Estimates from a network trained on simulations for materials that may not exist (not first-principles results):

1. rhombohedral CuWF$_{6}$(21$\bar{3}$1) surface (No. 148), from the bulk band edges: ML-r2SCAN+U ionization potential 6.30 eV
2. trigonal MnPdPb$_{2}$ (No. 164): ML-r²SCAN shear modulus 22.7 GPa
3. orthorhombic CaCuZn$_{2}$ (No. 63): ML-r²SCAN shear modulus 25.5 GPa
4. tetragonal TbAgIn$_{5}$ (No. 123): ML-r²SCAN (remark: 4f levels left out) estimated energy gap 0.00 eV
5. Cs2KAlF6 (Fm-3m): ML-r²SCAN hole mass 13.3 m₀
6. orthorhombic MgCoO$_{3}$ (No. 63), Mg-site Sr (Sr$_{Mg}$): an ML model of the study of a defect (r2SCAN, against HSE06's band edges, with one trapped carrier's self-interaction removed) (remark: further charges may be stable) E$_{form}$ (mid-gap Fermi level, growth conditions favoring the defect) 2.21 eV
7. YGe/InP(001) stack: ML-r2SCAN with HSE06 band edges (remark: this method failed a lab check) n-SBH 0.11 eV
8. Ba6IrN3 (Pm-3n): ML-r²SCAN bulk modulus B 40.3 GPa
9. Pnnm RuSb2(010) on Ia-3 Mg3P2(110): ML-r2SCAN+rVV10 with HSE06 band edges VBO (RuSb$_{2}$ relative to Mg$_{3}$P$_{2}$) 0.86 eV
10. amorphous SiO$_{2}$/HfO$_{2}$ stack with an oxide layer whose cations are 75% strontium and 25% gadolinium: ML-r²SCAN (remark: a learned potential made the glass; this method failed a lab check; the HfO2 is largely crystalline) V$_{th}$ shift -1.007 V
11. orthorhombic Rb$_{2}$LiVS$_{4}$ (No. 70): ML-r2SCAN+rVV10 (remark: without LO-TO splitting) highest optical phonon frequency at Γ 525 cm-1
12. orthorhombic BaPbZn$_{2}$Ga (No. 44): ML-r²SCAN ΔE$_{f}$ -0.36 eV atom⁻¹
13. rhombohedral KNbO$_{3}$ (No. 160): ML-r²SCAN r2SCAN electronic dielectric constant 4.83
14. monolayer GeSe on Cu(100): ML-r2SCAN+rVV10 unrelaxed work of adhesion 1.34 J m-2
15. Ti$_{5}$Al$_{2}$C$_{3}$(0001) [R$\bar{3}$m]/CaMg$_{2}$As$_{2}$(0001) [P$\bar{3}$m1] interface: ML-r2SCAN+rVV10 with HSE06 band edges (remark: this method failed a lab check) n-SBH 0.25 eV
16. amorphous Te-Sn-Se (31 at.% Sn and 6 at.% Se, balance Te): ML-r2SCAN with HSE06's shift (remark: a learned potential made the glass; this method failed a lab check) estimated optical band gap E$_{g}$ from the Tauc plot 0.31 eV